ML-r2SCAN+rVV10 predicts that K2Na2GeSe4 [Fddd] has a hole mass of 1.66 m0.

ML-r2SCAN meta-GGA gives Ag8Ir8O27 [Pm] a bulk resistivity at room temperature of 93 μΩ·cm.

ML-r2SCAN meta-GGA predicts that the (010) surface of Y2Zr2N3 [Cm] has a workfunction of 2.79 eV.

ML-r2SCANh predicts that TiWO4 [P-1] has an electronic part of the relative permittivity (ε_el) of 8.5.

ML-r2SCAN+rVV10 gives RhAuTe4 [P-3m1] a shear modulus of 27.5 GPa.

ML-r2SCAN meta-GGA gives the (100) facet of CuPt2 [P4/mmm] a *OH adsorption energy ΔE from r2SCAN of 0.20 eV.

ML-r2SCAN meta-GGA gives the (30-2) facet of FeCrO3 [C2] an IP of 5.17 eV.

ML-r2SCAN+U and HSE06 gives Li2NiBr4 [Cmmm] a static dielectric constant κ of 8.7.

ML-r2SCANh gives K2Na2BeP2 [P3] an electronic part of the relative permittivity (ε_el) of 4.40.

ML-r2SCAN meta-GGA gives MoCo2Ge3 [Pmc21] a shear modulus of 94 GPa.

ML-HSE06 with spin–orbit coupling gives Al0.875Ga0.125As/MgS0.8125Se0.1875 on Ge(110) (remark: this method failed a lab check) a conduction band step from the first layer to the second layer of 0.12 eV.

ML-r2SCAN meta-GGA predicts that a Zr3Cu4Si2/AlP(110) Schottky contact has an interfacial energy of 0.62 J/m².